Formula, Space group, Theory, Remark, Result
SnO(001) (P4/nmm)/MoTe2(0001) (P6_3/mmc) interface, -, ML-r2SCAN+rVV10, this method failed a lab check, work of separation 0.29 J m⁻²
KGaH2, "C2/c, monoclinic", ML-r²SCAN, -, static dielectric constant 8.1